# Surrogate-model predictions (not calculations)

Ho₄Zn₃AgAs₄ in Pm, (211̄) slab; ML-r2SCAN meta-GGA; surface energy: 0.89 J/m²
amorphous Al53P47 oxide; ML-r2SCAN meta-GGA (remark: a learned potential made the glass); static dielectric constant: 5.20
junction between β-Al₀.₂₅In₀.₂₅Ga₁.₅O₃ and β-In₀.₂₅Ga₁.₇₅O₃, (010) orientation, at the in-plane lattice constant of β-Al₀.₅In₀.₅GaO₃; an ML model of a dielectric-dependent hybrid + spin-orbit coupling (remark: this method failed a lab check); electron barrier from the first layer into the second: -0.20 eV
BaTe₃O₈ in C2/c; ML-r2SCAN meta-GGA (remark: without LO-TO splitting); top optical phonon: 764 cm⁻¹